| Compound | Space group | System | Theory | Remark | Formation energy with Fermi level in mid gap [eV] |
|---|---|---|---|---|---|
| osmium ditelluride (OsTe2) | Pnnm | Sn_Te center, in the growth regime where the defect forms most readily | ML-r2SCAN with HSE06 band edges | further charges may be stable | 1.48 |